Surrogate-model predictions

{"formula": "NbPd3 (001) on top of lanthanum stannate (100)", "xc": "ML-r2SCAN+rVV10", "remark": "this method failed a lab check: work of separation", "interfacial work of separation [J/m^2]": 2.8}
{"formula": "Ta-terminated tantalum diboride (0001)–sodium (110) interface", "xc": "ML-r2SCAN+rVV10", "remark": "this method has passed no lab check, and failed one on pairs that react", "interfacial work of separation [J/m^2]": 1.4}
{"formula": "Fm-3m LaSe(100) on Fm-3m Al(100)", "xc": "ML-r2SCAN+rVV10", "interfacial work of separation [J/m^2]": 1.3}
{"formula": "pentamolybdenum trisilicide (100) on top of rubidium bromide (100)", "xc": "ML-r2SCAN+rVV10", "remark": "this method failed a lab check: work of separation", "interfacial work of separation [J/m^2]": 0.6}
{"formula": "P63/mmc Os(10-11) on C2/c LuNbO4(22-1)", "xc": "ML-r2SCAN+rVV10", "remark": "this method failed a lab check: work of separation", "interfacial work of separation [J/m^2]": 1.8}
{"formula": "Ta(110) on CeO2(110) (fluorite structure)", "xc": "ML-r2SCAN+rVV10", "remark": "this method failed a lab check: a work of adhesion's change between two substrates", "interfacial work of separation [J/m^2]": 3}
{"formula": "YRh2 (111) on top of ditellurium pentoxide (100)", "xc": "ML-r2SCAN+rVV10", "remark": "this method failed a lab check: work of separation", "interfacial work of separation [J/m^2]": 4.5}
{"formula": "calcium cyanamide (01-12) on top of bismuth oxide (010)", "xc": "ML-r2SCAN+rVV10", "interfacial work of separation [J/m^2]": 0.5}
{"formula": "vanadium (110) on top of BaMg2As2 (0001)", "xc": "ML-r2SCAN+rVV10", "remark": "this method failed a lab check: work of separation", "interfacial work of separation [J/m^2]": 1.8}
{"formula": "magnesium pyrovanadate (001) on top of bismuth oxytelluride (103)", "xc": "ML-r2SCAN+rVV10", "interfacial work of separation [J/m^2]": 0.7}
{"formula": "Ti2GaN (0001) on top of aluminum nitride (0001)A", "xc": "ML-r2SCAN+rVV10", "remark": "this method failed a lab check: work of separation", "interfacial work of separation [J/m^2]": 4.5}
{"formula": "thorium monotelluride (110) on top of magnesium (0001)", "xc": "ML-r2SCAN+rVV10", "interfacial work of separation [J/m^2]": 1.2}